Surrogate-model predictions

1. Si-I, first-neighbour pair formed by the Se_Si substitutional defect and Sb on the Si sublattice: ML-predicted HSE06 binding energy (positive if they attract) (Sb_Si(+1) + Se_Si(0) + e⁻ → Sb_Si–Se_Si(0)) 0.78 eV
2. diamond, S-on-C substitution in the first coordination shell of the La_C substitutional defect: estimated HSE06 fixed-charge binding energy for La_C(+1) + S_C(+2) → La_C–S_C(+3) 0.54 eV
3. zinc-blende InP, interstitial Li beside C on the P site: ML-estimated HSE06 pair binding energy for a Fermi level at the conduction band's bottom 0.41 eV
4. sinoite (Si2N2O), germanium substituting for silicon next to a V_Si vacancy: ML-estimated HSE06 association energy for Ge_Si(0) + v_Si(-4) → Ge_Si–v_Si(-4) 0.46 eV
5. alpha-Al2O3 in R-3c, nearest-neighbor pair of a Cu_i interstitial and C at an O site: ML-HSE06 charge-conserving binding energy for C_O(-2) + Cu_i(+1) → C_O–Cu_i(-1) 2.42 eV
6. wurtzite GaN, In substituting for Ga with interstitial Co as its nearest neighbour: ML-predicted HSE06 reaction energy gain for In_Ga(0) + Co_i(+3) → In_Ga–Co_i(+3) -0.01 eV
7. monoclinic HfO2 in P21/c, Be_Hf-Fe_i pair: estimated HSE06 binding energy (positive if they attract) (Be_Hf(-2) + Fe_i(+2) → Be_Hf–Fe_i(0)) 2.74 eV
8. 4H-SiC, Cu at an interstitial site and the Na_i defect side by side: ML-HSE06 charge-conserving binding energy for Cu_i(-1) + Na_i(+1) → Cu_i–Na_i(0) 0.98 eV